Neural-network predictions (not calculations)

ML-DFT-r2SCAN gives Gd1 Mg1 [Cmcm, no. 63] a net magnetic moment μ of 0.001 μ_B/atom.

ML-DFT-r2SCAN gives Au1 La2 Pt1 Zn8 [Pmn2₁, no. 31] a spin-orbit-corrected cohesive energy E_coh of 2.83 eV per atom.

ML-DFT-r2SCAN predicts that Co1 Ni2 W1 [I4̄m2, no. 119] has an energy of the lowest-lying plasmon of 16.1 eV.

ML-DFT-r2SCAN predicts that O24 P6 Ta3 Y1 [R3, no. 146] has a highest thickness coupling coefficient k_t² of 0.18 %.

ML-r2SCAN+rVV10 predicts that Fm-3m Co2MnSi(110) on F-43m BAs(110) has a dipole-induced potential shift at the interface of -0.06 eV.

ML-DFT-r2SCAN predicts that Ca2 O3 Sr1(101̄1) surface [P3̄m1, no. 164] (from the bulk band edges) has an electron affinity χ of -0.07 eV.

ML-DFT-PBEsol predicts that Be1 H6 Na1 Pd2 [Fm3̄m, no. 225] has a net magnetic moment μ of 0.000 μ_B/atom.

ML-r2SCAN+rVV10 predicts that Mn3 S2 Sn3 Te4 [R3m, no. 160] has a specific isochoric heat capacity cv at T = 298 K of 0.265 J g⁻¹ K⁻¹.